Formula & Functional & Barrier height Φ$_{Bn}$ [eV] \\
\hline
BeO(11−20) covered by Ru(0001) & ML-r2SCAN+rVV10 with HSE06 band edges & 5.32 \\
rutile-type GeO$_{2}$(110) covered by Au(111) & ML-r2SCAN+rVV10 with HSE06 band edges & 0.44 \\
ZnTiO$_{3}$(0001) covered by Re(0001) & ML-r2SCAN+rVV10 with HSE06 band edges & 1.64 \\
tetragonal zirconia-type ZrO$_{2}$(001) covered by Al(001) & ML-r2SCAN+rVV10 with HSE06 band edges & 0.86 \\
corundum-type In$_{2}$O$_{3}$(0001) covered by Co(0001) & ML-r2SCAN+rVV10 with HSE06 band edges & -0.25 \\
Al$_{2}$SiO$_{5}$(001) covered by Pt(001) & ML-r2SCAN+rVV10 with HSE06 band edges & 4.29 \\
Sc(0001) on WO3(001) (monoclinic tungsten trioxide structure) & ML-r2SCAN+rVV10 with HSE06 band edges & 0.08 \\
Zr-terminated SrZrO$_{3}$(101) covered by Os(0001) & ML-r2SCAN+rVV10 with HSE06 band edges & 2.34 \\
TeO$_{2}$(101) covered by Pt(001) & ML-r2SCAN+rVV10 with HSE06 band edges & 2.09 \\
SnO$_{2}$(100) covered by Pd(001) & ML-r2SCAN+rVV10 with HSE06 band edges & 0.02 \\
YTaO$_{4}$(−111) covered by Pt$_{3}$Sn(111) & ML-r2SCAN+rVV10 with HSE06 band edges & 2.32 \\
CaWO$_{4}$(112) covered by Au(001) & ML-r2SCAN+rVV10 with HSE06 band edges & 1.97 \\
PbWO$_{4}$(001) covered by Ni(111) & ML-r2SCAN+rVV10 with HSE06 band edges & 1.59 \\
Ir(001) on Al2SiO5(101) (andalusite structure) & ML-r2SCAN+rVV10 with HSE06 band edges & 3.41 \\
Y$_{2}$O$_{3}$(110) covered by Sn(100) & ML-r2SCAN+rVV10 with HSE06 band edges & 2.09 \\
Re(0001) on WO3(−101) (monoclinic tungsten trioxide structure) & ML-r2SCAN+rVV10 with HSE06 band edges & 0.04 \\